According to an ML model of the study of adsorption in HSE06 (starting from r²SCAN's structures), the (11-21) surface plane of Al2 Ba1 Cu1 Pt2 (space group P-62m, #189) has an adsorption energy of O by HSE06 of -1.59 eV. At the ML-RPBE level, the (1 1 2) surface plane of Ge4 Pt4 Tm3 (space group Immm, #71) shows an adsorption energy of COOH by RPBE of -1.03 eV. At the ML-RPBE level, the (1 0 0) surface plane of As1 Ba1 Ce3 Pt3 Rh1 Te3 (space group P2_13, #198) shows an adsorption energy of OH by RPBE of -1.03 eV. According to ML-r²SCAN, the (1 0 0) surface plane of Ir1 La3 Sn2 (space group Pnma, #62) has an adsorption energy of H by r2SCAN of -0.91 eV. At the ML-RPBE level, the (01-11) surface plane of Hf2 Pd4 Zr3 (space group P-3m1, #164) shows an adsorption energy of H by RPBE of -0.81 eV. According to an ML model of the study of adsorption in HSE06 (starting from r²SCAN's structures), the (201) surface of Ta11Si6Ni3Ir4 (space group P42/mnm) has an adsorption energy of O by HSE06 of -2.31 eV. At the ML-r²SCAN level, the (0001) surface of CdZn3 (space group P63/mmc) shows an adsorption energy of OOH by r2SCAN of 3.61 eV. According to ML-r²SCAN, the (0 1 0) surface plane of Ge2 La6 N1 S1 (space group P2_1/c, #14) has an adsorption energy of F by r2SCAN of -3.44 eV. According to ML-RPBE, the (1 1 5) surface plane of Ni9 Sb2 V1 (space group P4/mmm, #123) has an adsorption energy of O by RPBE of -0.93 eV. At the ML model of the study of adsorption in HSE06 (starting from r²SCAN's structures) level, the (10-14) surface plane of Co1 La1 Ni2 (space group R-3m, #166) shows an adsorption energy of H by HSE06 of -0.82 eV. At the ML model of the study of adsorption in HSE06 (starting from r²SCAN's structures) level, the (0 0 1) surface plane of Ga1 Nb1 S5 W1 (space group P1, #1) shows an adsorption energy of CO by HSE06 of -0.26 eV. At the ML-BEEF-vdW, on RPBE's structures level, the (10-14) surface plane of Mg1 Sc2 Ti4 V1 W4 (space group P-3m1, #164) shows an adsorption energy of S by BEEF-vdW of -3.57 eV. According to an ML model of the study of adsorption in HSE06 (starting from r²SCAN's structures), the (1 0 3) surface plane of In2 La1 Ni2 (space group I4/mmm, #139) has an adsorption energy of F by HSE06 of -1.62 eV. At the ML-RPBE level, the (1 1 0) surface plane of Cr3 O10 Rb2 (space group C2/c, #15) shows an adsorption energy of CO by RPBE of 0.02 eV. At the ML model of the study of adsorption in HSE06 (starting from r²SCAN's structures) level, the (110) surface of BaTeO4 (space group Pbcn) shows an adsorption energy of OH by HSE06 of 1.95 eV. According to an ML model of the study of adsorption in HSE06+D4 (starting from r²SCAN+rVV10's structures), the (1 2 1) surface plane of Se5 Sr2 Y2 (space group Pbam, #55) has an adsorption energy of CO by HSE06+D4 of -0.64 eV.